tetragonal Al3AgAs2Se2 in P-4m2 was studied in ML-DFT-r2SCAN, where its static k value equals 9.2.
Within ML-HSE06 with spin–orbit coupling, the In0.4375Al0.5625As–In0.75Ga0.25P heterointerface grown on InP(110) (remark: this method failed a lab check) is found to have a valence band offset Ev(In0.4375Al0.5625As) − Ev(In0.75Ga0.25P) of 0.10 eV.
hexagonal AuTiZrN in P6_3mc was studied in ML-DFT-r2SCAN, where its estimated electronic band gap equals 0.00 eV.
A dilute Pt solute in Cr in Im-3m was studied in ML-DFT-r2SCAN, where its ΔH_sol (elemental solute reference) equals -0.20 eV.
cubic Ag7Mn (110) in Fm-3m was studied in ML-DFT-r2SCAN, where its r²SCAN ΔE_ads(H) equals 0.00 eV.
tetragonal Zn2Hg2MnTe5 in I-4m2 (at T = 300 K) was studied in ML-r2SCAN+rVV10, where its kL (no isotope scattering) equals 1.11 W/m-K.
Within ML-r2SCAN+rVV10, a neutral Cl vacancy in orthorhombic Zr6FeCl14 in Cmce (Cl-rich conditions) is found to have an energy of formation of 4.44 eV.
tetragonal CrSr3O5 in P4/ncc was studied in ML-r2SCANh, where its clamped-ion dielectric permittivity ε(∞) equals 3.52.